Rough figures, taken from calculations and perturbed at random

Calculations on the 1NN complex of a vacant O site with one Sr atom in place of a host Hf atom in polar orthorhombic HfO2 with approximate HSE06 (remark: the host may rearrange around Sr_Hf–v_O(+2)) yield a (+2/0) level measured from the valence band maximum of 0.61 eV. With approximate HSE06, we obtain for substitutional Cu on the Zn site and interstitial H side by side in wurtzite ZnO a charge-neutral pair binding energy of 1.41 eV. With approximate HSE06, we obtain for Li on Zn's site next to a vacancy of Ga in crystalline InGaZnO4, with Ga and Zn ordered in rows (remark: Li_Zn–v_Ga(0) can rearrange into a lower defect; the host may rearrange around Li_Zn–v_Ga(-1); Li_Zn–v_Ga can rearrange into a lower defect) a location of ε(0/-1) above the valence band edge of 1.06 eV. Calculations on the S interstitial with charge +2 in BN (F-43m) (zinc-blende, unpaired electrons: 2) with approximate r2SCAN (remark: If the spin changes on the way, to 0 unpaired electrons, the barrier in r2SCAN could be as low as 4.10 eV; If the spin changes on the way, to 0 unpaired electrons, the barrier in HSE06 could be as low as 4.08 eV) yield a hopping barrier for long-range diffusion (in all three dimensions) of 4.72 eV.